The room-temperature ML-estimated polycrystalline shear modulus of CaAl3 comes to 36.7 gigapascals.